Values estimated by a neural network for known or invented materials (not first-principles results)

[ML-r2SCANh] Ca7HgO16Sr8 (space group Fmmm, No. 69): predicted band gap = 3.42 eV
[ML-r2SCAN+rVV10] Cd2CuGaS4 (space group I-4, No. 82): predicted band gap = 0.95 eV
[ML-DFT-r2SCAN] ordered Y7Te4.5Se1.5As3 (space group P21, No. 4): predicted band gap = 0.35 eV
[ML-r2SCAN+rVV10] Fe2O8TaW (space group P21, No. 4): predicted band gap = 0.14 eV
[ML-DFT-r2SCAN] O3Pb2Se3Zr8 (space group Immm, No. 71): predicted band gap = 0.00 eV
[ML-DFT-r2SCAN] Cs3In3Ga3BF24 (space group Pmn21): predicted band gap = 5.34 eV
[ML-r2SCAN+U] Cu8InO16Ra7 (space group I-4m2, No. 119): predicted band gap = 0.00 eV
[ML-DFT-r2SCAN] CoF9Pd2 (space group P3m1, No. 156): predicted band gap = 0.00 eV
[ML-DFT-r2SCAN] CaCo (space group Pm-3m): predicted band gap = 0.00 eV
[ML-DFT-r2SCAN] AgMg3Se4 (space group Pm-3m): predicted band gap = 0.00 eV
[ML-r2SCAN+rVV10] CaPtS2 (space group Pmc21): predicted band gap = 0.72 eV
[ML-r2SCAN+rVV10] CdSnTe2 (space group Pnma, No. 62): predicted band gap = 0.94 eV
[ML-DFT-r2SCAN] La12Te3N4O9 (space group Pm-3m): predicted band gap = 1.24 eV
[ML-DFT-r2SCAN] AgCu6La15Sn2 (space group P4/n, No. 85): predicted band gap = 0.00 eV
[ML-r2SCAN+rVV10] ordered GaAs0.8P0.2 (space group R3m, No. 160): predicted band gap = 1.20 eV
[ML-DFT-r2SCAN] AuCuMnZn (space group F-43m, No. 216): predicted band gap = 0.00 eV
[ML-r2SCANh] Sc3Ge2SbTe8 (space group C2/m): predicted band gap = 1.27 eV
[ML-DFT-r2SCAN] Co4LuS2TaTe3 (space group C2/m, No. 12): predicted band gap = 0.00 eV
[ML-DFT-r2SCAN] Au2Ca3Co10La27Ru6Si6 (space group P3m1, No. 156): predicted band gap = 0.00 eV
[ML-DFT-r2SCAN] Mn2Ni12YZn9 (space group P42/mmc, No. 131): predicted band gap = 0.00 eV
[ML-r2SCAN+U+rVV10] CaNi2O3 (space group Pmmn, No. 59): predicted band gap = 3.08 eV
[ML-r2SCAN+rVV10] ClHgMnS (space group Pmna, No. 53): predicted band gap = 0.57 eV
[ML-DFT-r2SCAN] Co5Si2Tb (space group Immm, No. 71) (remark: 4f levels left out): predicted band gap = 0.00 eV
[ML-r2SCAN+rVV10] N4Pd3Ti (space group P-43m, No. 215): predicted band gap = 0.00 eV